# Surrogate-model predictions for real and hypothetical materials (not simulated directly)

With ML-r2SCAN with hybrid band edges, we obtain for the interface between Ti2Tb2O7 and 4H-SiC (remark: a learned potential made the glass; this method failed a lab check; 4f levels left out) a conduction band offset of Ti2Tb2O7 with respect to 4H-SiC of -0.17 eV.

With ML-r2SCAN+rVV10, we obtain for 1T′-BiTe2 (bilayer) (remark: this method failed a lab check) an energy per unit area required to separate the layers of 0.355 J/m².

Calculations on tetragonal Sr2ScIr4Si3 [P-4m2, #115] with ML-DFT-r2SCAN yield a bulk modulus B0 of 138 GPa.

With ML-DFT-r2SCAN, we obtain for a neutral vacancy on the carbon sublattice in orthorhombic Hf4CoC2 [Cmcm, #63] (C-rich chemical potentials) a formation energy E_f of 2.68 eV.